crystal; method; shortest distance across the interface [Å]
tetragonal MgSiAs2(101)/cubic PbSe(100) junction; ML-r2SCAN+rVV10; 2.54
face-centered cubic Pt(100)/orthorhombic Rb2S5(001) junction; ML-r2SCAN+rVV10; 2.23
orthorhombic MoO3(100)/trigonal Ge2Sb2Te5(0001) junction; ML-r2SCAN+rVV10; 3.12
tetragonal SnO2(110)/cubic BaTe(100) junction, lattice match 2; ML-r2SCAN+rVV10; 2.57
half-Heusler NdPdBi(110)/trigonal HfSe2(0001) junction, lattice match 2; ML-r2SCAN+rVV10; 2.70
tetragonal NbP(001)/B1 CdO(100) junction; ML-r2SCAN+rVV10; 2.02
monoclinic Ta2O5(100)/hexagonal NaO(0001) junction; ML-r2SCAN+rVV10; 2.02
tetragonal ZnCN2(110)/cementite-type Cr3C(010) junction; ML-r2SCAN+rVV10; 1.92
Pm-3m TbMg(100) on I-4 InPS4(100); ML-r2SCAN+rVV10; 2.53
cubic ZrIr3(111)/orthorhombic Sr2Ta2O7(010) junction; ML-r2SCAN+rVV10; 2.17
body-centered cubic Na(110)/orthorhombic WP2(010) junction; ML-r2SCAN+rVV10; 2.72
cubic PbF2(110)/hexagonal Cr2AlC(0001) junction; ML-r2SCAN+rVV10; 1.94